Estimates for ideal, clean interfaces

- Al(111) on BeO(11−20) (wurtzite structure): ML-estimated r²SCAN+rVV10 (remark: this method failed a lab check: a work of adhesion's change between two substrates) work of separation W_sep 0.45 J/m2
- TiN (001)/TiAl-terminated Ti3AlC (001) (antiperovskite structure): ML-estimated r²SCAN+rVV10 (remark: this method has passed no lab check, and failed one on pairs that react) work of separation W_sep 1.75 J/m2
- Al (111)/SiO2 (001) (α-cristobalite structure): ML-estimated r²SCAN+rVV10 (remark: this method failed a lab check: a work of adhesion's change between two substrates) work of separation W_sep 1.75 J/m2
- ZrW2 (111) (Fd-3m)/PdSb2 (111) (Pa-3) junction: ML-estimated r²SCAN+rVV10 work of separation W_sep 4.2 J/m2
- Cr3C (001) (Pnma)/Zr2InN (10-10) (P63/mmc) junction: ML-estimated r²SCAN+rVV10 work of separation W_sep 2.95 J/m2
- Mg (0001) (P63/mmc)/Zr2Si (101) (I4/mcm) junction: ML-estimated r²SCAN+rVV10 work of separation W_sep 1.94 J/m2
- Pt (001)/Ti-terminated Ti2GaC (0001) (211 MAX structure): ML-estimated r²SCAN+rVV10 (remark: this method has passed no lab check, and failed one on pairs that react) work of separation W_sep 6.73 J/m2
- RbYS2 (10-14) (R-3m)/AlPO4 (10-10) (P3121) junction: ML-estimated r²SCAN+rVV10 work of separation W_sep 0.48 J/m2
- CuAu (101)/YF3 (001) (β-YF3 structure): ML-estimated r²SCAN+rVV10 (remark: this method failed a lab check: a work of adhesion's change between two substrates) work of separation W_sep 0.57 J/m2
- TaRu (110) (P4/mmm)/V2C (010) (Pbcn) junction: ML-estimated r²SCAN+rVV10 work of separation W_sep 5.11 J/m2
- YPt2 (111) (Fd-3m)/ZnSiO3 (100) (C2/c) junction: ML-estimated r²SCAN+rVV10 (remark: this method failed a lab check: work of separation) work of separation W_sep 3.32 J/m2
- Cu3Ge (100) (Pmmn)/Co (0001) (P63/mmc) junction: ML-estimated r²SCAN+rVV10 work of separation W_sep 3.4 J/m2